Predictions of a model fitted to DFT (not calculations)

Pnma HfSi(001) on Pm-3m Po(100) was studied in ML-r2SCAN+rVV10 (remark: this method failed a lab check), where its interface separation energy equals 1.66 J m-2.
Ti3AlC(100)/Ge4As2Te7(0001) was studied in ML-r2SCAN+rVV10 (remark: this method failed a lab check), where its interface separation energy equals 1.53 J m-2.
ruthenium dioxide (110)/bcc tungsten(110) was studied in ML-r2SCAN+rVV10 (remark: this method failed a lab check), where its interface separation energy equals 4.22 J m-2.
SrSn(010)/β-W(110) was studied in ML-r2SCAN+rVV10 (remark: this method failed a lab check), where its interface separation energy equals 2.11 J m-2.
BaMg2Sb2(0001)/cubic carbon(110) was studied in ML-r2SCAN+rVV10 (remark: this method failed a lab check), where its interface separation energy equals 1.68 J m-2.
Fm-3m TaN(100) on P63/mmc WSe2(0001) was studied in ML-r2SCAN+rVV10 (remark: this method failed a lab check), where its interface separation energy equals 0.80 J m-2.
thorium mononitride (111)/BaMg2P2(10-11) was studied in ML-r2SCAN+rVV10 (remark: this method failed a lab check), where its interface separation energy equals 1.25 J m-2.
Within ML-r2SCAN+rVV10, zinc selenide (100)/InGaP2(001) [zincblende (100)] (remark: this method failed a lab check) is found to have an interface separation energy of 1.84 J m-2.
Pnna BiTaO4(110) on F-43m GaAs(100), fit 2 was studied in ML-r2SCAN+rVV10 (remark: this method failed a lab check), where its interface separation energy equals 1.03 J m-2.
cadmium fluoride (110)/germanium(110), lattice match 4 was studied in ML-r2SCAN+rVV10 (remark: this method failed a lab check), where its interface separation energy equals 1.23 J m-2.
HfRu(110)/strontium pyrotantalate (010) was studied in ML-r2SCAN+rVV10 (remark: this method failed a lab check), where its interface separation energy equals 1.50 J m-2.
Within ML-r2SCAN+rVV10, molybdenum monoboride (001)/Si2CN4(100) (remark: this method failed a lab check) is found to have an interface separation energy of 1.54 J m-2.